Machine-learning estimates, not calculations

- cubic diamond (carbon), $\mathrm{v_{C}}$–$\mathrm{F_{C}}$ complex: ML-estimated HSE (remark: shallow levels aren't counted) acceptor level (−/0) above E$_{v}$ 3.25 eV
- zinc-blende GaP [F-43m], Be on Ga's site next to interstitial H: ML-HSE (remark: shallow levels aren't counted) transition level (2−/0) above E$_{v}$ 1.92 eV
- indium monophosphide, $\mathrm{Zn_{In}}$–$\mathrm{As_{In}}$ complex: ML-estimated HSE (remark: shallow levels aren't counted) donor level (0/+) above E$_{v}$ 0.89 eV
- α-quartz SiO2 [P3221], Nb on Si's site next to interstitial F: ML-predicted HSE (remark: shallow levels aren't counted) donor level (0/+) above E$_{v}$ 0.6 eV
- 4H-carborundum, $\mathrm{Ta_{Si}}$–$\mathrm{Sn_{Si}}$ complex: surrogate HSE (remark: shallow levels aren't counted) acceptor level (−/0) above E$_{v}$ 2.92 eV
- aluminium nitride, $\mathrm{Mn_{Al}}$–$\mathrm{Mn_{Al}}$ complex: ML-estimated HSE (remark: shallow levels aren't counted) donor level (0/+) above E$_{v}$ 1.24 eV
- elemental silicon, $\mathrm{Co_{i}}$–$\mathrm{Sr_{Si}}$ complex: estimated HSE (remark: shallow levels aren't counted) donor level (0/+) above E$_{v}$ 0.59 eV
- m-hafnium dioxide, $\mathrm{H_{i}}$–$\mathrm{Te_{O}}$ complex: ML-HSE (remark: shallow levels aren't counted) transition level (3+/5+) above E$_{v}$ 1.05 eV
- c-indium sesquioxide, $\mathrm{Ni_{i}}$–$\mathrm{Hf_{In}}$ complex: surrogate HSE (remark: shallow levels aren't counted) double donor level (+/2+) above E$_{v}$ 1.96 eV
- zircon-type hafnium(IV) silicate, $\mathrm{Sr_{Si}}$–$\mathrm{Mo_{Si}}$ complex: ML-estimated HSE (remark: shallow levels aren't counted) acceptor level (−/0) above E$_{v}$ 3.76 eV
- beta-Ga2O3 [C2/m], interstitial Be next to interstitial Fe: ML-predicted HSE (remark: shallow levels aren't counted) transition level (0/2+) above E$_{v}$ 4.06 eV
- cadmium(II) telluride, $\mathrm{W_{Cd}}$–$\mathrm{Sc_{Cd}}$ complex: estimated HSE (remark: shallow levels aren't counted) double donor level (+/2+) above E$_{v}$ 0.73 eV